Surrogate-model predictions for real and hypothetical materials (not simulated directly):

ML-DFT (r2SCAN) predicts that LaNiRhAl5 (Imm2) has an estimated Eg of 0.0 eV.